Estimates, from a fitted model

Columns: ML-estimated lattice constant c [angstroms]; ML-estimated enthalpy of formation [eV per atom]
chalcopyrite CdSnSb2 = 12.8 -0.05
Ce0.9Sm0.1Ni1.72As2 (I4/mmm, tetragonal) = 10.8 -0.90
Rb2Zn3C12O18 (P6/mmm, hexagonal) = 8.6 -1.31
Ba3BH3O6 (P63/m, hexagonal) = 6.8 -2.43
CeMnN2 (P4/nmm, tetragonal) = 9.3 -1.31
YBrO (P4/nmm, tetragonal) = 8.0 -3.31
YSn2.84V6Ge3.16 (P6/mmm) = 8.9 -0.39
Mg0.99Mn0.01O2H2 (P-3m1, trigonal) = 4.45 -1.91
Sr2ZnO2Rb2Se2 (I4/mmm, tetragonal) = 19.5 -2.02
Nb2SB0.92C0.08 (P63/mmc) = 12.9 -0.96
Pr3MgBi5 (P63/mcm, hexagonal) = 6.0 -0.86
In2C2S7 (P41, tetragonal) = 11.1 -0.21
FeLi2S2 (P-3m1) = 7.0 -1.14
Ba3Si2 (P4/mbm, tetragonal) = 12.1 -0.46
Rb3PdF7 (P4/mbm, tetragonal) = 6.3 -2.39
PrNi3.8Ga1.2 (P6/mmm, hexagonal) = 6.6 -0.46